Surrogate-model predictions

Ta_Hf–Lu_Hf in ferroelectric orthorhombic hafnium(IV) oxide was studied in ML-predicted DFT-HSE06, where its binding energy of the complex (> 0 is attractive) for neutral defects equals 4.35 eV. Within ML-predicted DFT-HSE06, Si_Cd–Mo_Cd in cadmium(II) telluride is found to have a binding energy of the complex (> 0 is attractive) for (Mo_Cd–Si_Cd)^{•••} from Mo_Cd^{•} + Si_Cd^{••} of -0.4 eV. Within ML-DFT-HSE06, In_C–Cl_Si in 3C-carborundum in F-43m (remark: shallow levels aren't counted) is found to have a (+1/+2) charge transition level above the VBM of 1.21 eV. Zn_Al–Be_Al in alpha-aluminum(III) oxide in R-3c was studied in ML-estimated DFT-HSE06, where its binding energy of the complex (> 0 is attractive) for (Be_Al–Zn_Al)^{•} from Be_Al^{•} + Zn_Al^{×} equals 0.5 eV.